compound, symmetry, system, functional, remark, result
SrAlLa3O7(001) surface, Cmme, from the bulk band edges, ML-HSE06, -, valence band maximum below the vacuum level 5.8 eV
SrGeO3–KTaO3 heterointerface (substrate: BaTiO3(001)), -, -, an ML model of a dielectric-dependent hybrid+SOC, this method failed a lab check, VBM of SrGeO3 relative to KTaO3 0.4 eV